Surrogate-model predictions

Within ML-DFT-HSE06, Sr on In's site next to a vacancy of O in bixbyite In2O3 in Ia-3 is found to have a binding energy (Fermi level at the host's own trapped hole's level, energy cost of separating the pair) of 0.33 eV.
Within ML-DFT-HSE06, a H–Zn defect pair (H_i–Zn_Y) in cubic yttrium(III) oxide in Ia-3 (remark: shallow levels aren't counted) is found to have an ε(0/2-) − E_v of 3.96 eV.